Predictions of a model fitted to DFT for materials that may not exist (not first-principles results).

* Sb(0001)/Bi₂Te₃ monolayer: ML-r2SCAN+rVV10 work of adhesion W_adh for rigid separation 0.29 J/m2
* amorphous SrTiZrOxNy (Sr:Ti:Zr = 42:30:28, O:N = 73:27): ML-r2SCAN with HSE06's shift (remark: a learned potential made the glass; this method failed a lab check) predicted band gap energy by the Tauc method 3.58 eV
* Ga₂Ta₂V (P4/mbm): ML-r2SCAN predicted band gap 0.00 eV
* Ag₈SiTe₆ (Pmn2₁): ML-r2SCAN mh 0.83 m_e
* B₂BrH₇N₆ (P1̄): ML-r2SCAN+rVV10 conduction-band effective mass 2.02 m_e
* IrMg₄Zn₂ (R3̄m): ML-r2SCAN predicted band gap 0.00 eV
* Ru₁₃Zr₁₂(011̄) surface (P1̄): ML-r2SCAN E_vac − EF 4.05 eV
* LiCl(100) (Fm3̄m)/ZnS(110) (F4̄3m): ML-r2SCAN+rVV10 (remark: this method failed a lab check) work of separation per unit area 0.27 J/m2
* As₁₂Bi₃CdLa₈Rh₁₆ (R3̄m): ML-r2SCAN K0 122 GPa
* C₂CaO₄ (Pmna), interstitial H (Hᵢ): ML-r2SCAN with HSE06 band edges (remark: further charges may be stable) trap level Et − Ev (-1/0) 4.06 eV
* Nb₂CS₂/MoSe₂ monolayer: ML-r2SCAN+rVV10 with HSE06 band edges (remark: this method failed a lab check) electron Schottky barrier 1.64 eV
* crystalline ScWN₂ in contact with Al₂O₃, interfacial oxygen 7 nm⁻²: ML-r2SCAN (remark: a learned potential made the glass) work of adhesion Wad for rigid separation 3.73 J/m2